To the reader: each result here is what a machine-learned model estimates the named functional would give, not a calculation or measurement. Some random noise has been added.

Evaluating the work of separation after relaxation for the Ti(0001)/YF3(001) (β-YF3 structure) interface after the addition of 1.0e15 atoms/cm² of H (remark: not checked against measurements) with surrogate r2SCAN gives 1.1 J/m².
[surrogate r2SCAN] The separation energy per unit area (after relaxation, impurity kept on the side that minimizes the energy) for In(101) on HfO2(101) (tetragonal zirconia structure) with a sheet density of 3.6e14 O atoms per cm² trapped beneath the film (remark: not checked against measurements) is about 0.9 J/m2.
[surrogate r2SCAN] The relaxed work of adhesion for a layer of K(110) on a substrate of Ti-ended 211 MAX-type Ti2AlN(0001) with O at an areal density of 7.8 nm^-2 sandwiched between them (remark: not checked against measurements) is 0.90 J/m2.
For the work of separation (relaxed, with the impurity staying on whichever surface gives the lower energy) of Rh(001) on CaTiO3(100) (orthorhombic perovskite structure) with F impurities at 6.1e14 cm⁻² between them (remark: not checked against measurements), surrogate r2SCAN yields 1.7 J/m².
With the surrogate r2SCAN functional, the relaxed adhesion energy (work per area to split the interface, minimized over which surface keeps the impurity) for an interface holding 1 ML of B between Al(001) and rhenium diboride-type ReB2(10-10) (remark: not checked against measurements) works out to 2.7 J/m2.
The surrogate r2SCAN+rVV10 work of separation (relaxed, with the impurity staying on whichever surface gives the lower energy) for K(110) on Ta2C(01-11) (anti-CdI2 structure) with 1.3e15 H atoms per square centimetre where the two meet (remark: this method has passed no lab check, and failed one on pairs that react) is about 1.39 J/m².
Surrogate r2SCAN predicts the work of adhesion (energy per area to part the interface into relaxed surfaces, leaving the impurity where the energy is lower) for Mo(110) deposited over 4.9 S atoms per square nanometre on Mo-ended Mo2B(001) (CuAl2 structure) (remark: not checked against measurements) to be about 2.6 J/m2.
Q: What is the surrogate r2SCAN+rVV10 relaxed work of adhesion for the Au(111)/Mo-ended Mo2B(001) (CuAl2 structure) interface after the addition of C at 1/4 monolayer coverage (remark: this method has passed no lab check, and failed one on pairs that react)? A: 2.84 J/m².
Going by surrogate r2SCAN+rVV10, the work of separation after relaxation for the In(101)/Ta2O5(111) (B-type pentoxide structure) boundary decorated with 0.30 ML of H (remark: this method failed a lab check: a work of adhesion's change between two substrates) should be 0.62 J/m2.
Evaluating the relaxed work of separation for Cu(001)/N-ended TaN(10-12) (tungsten carbide structure) with O at an areal density of 8.0 nm^-2 between film and substrate (remark: this method has passed no lab check, and failed one on pairs that react) with surrogate r2SCAN+rVV10 gives about 1.43 J/m².
Surrogate r2SCAN predicts the relaxed separation work for a layer of K(110) on a substrate of Ta2C(01-11) (anti-CdI2 structure) with 13.1 atoms/nm² of H sandwiched between them (remark: not checked against measurements) to be 1.2 J/m2.
The surrogate r2SCAN functional places the separation energy per unit area (after relaxation, impurity kept on the side that minimizes the energy) for MoSi2(001) (molybdenum disilicide structure) covered first with H at an areal density of 3.9 nm^-2 and then with Pb(111) (remark: not checked against measurements) at about 0.9 J/m².
The table lists the surrogate r2SCAN relaxed separation work for the interface between NiAl(110) and rutile-type MgF2(110) containing 7.6 atoms/nm² of Zr (remark: not checked against measurements) as 0.8 J/m2.
In this work, the interfacial work of separation (both surfaces relaxed, impurity retained by the one that binds it more strongly) for In(101) bonded to B-ended VB2(0001) (aluminium diboride structure) with Cl at an areal density of 5.8 nm^-2 in between (remark: not checked against measurements) at the surrogate r2SCAN level is 0.97 J/m².
Going by surrogate r2SCAN, the film-substrate work of separation (including relaxation, with the impurity remaining on the surface where it is more stable) for the Sb(0001)/fluorite-type SrF2(111) junction incorporating C at a dose of 1.1e15 cm^-2 (remark: not checked against measurements) should be 0.02 J/m2.
